At the ML-r²SCAN+U level, AlFe2IrAu2O6 (P1) (remark: without LO-TO splitting) shows a highest Γ-point phonon frequency of 721 1/cm.

According to an ML model of a learned potential, amorphous Si80Ta11La9 oxide has a ρ of 3.07 g/cc.

According to ML-r2SCAN, a (100)-oriented Suzuki phase Na6CdCl8 surface (from the bulk band edges) has an ionization potential (IP) of 6.97 eV.

At the ML-r²SCAN+rVV10 level, In0.48La0.31Te0.21Ox glass (remark: a learned potential made the glass) shows a ΔEf of -2.29 eV per atom.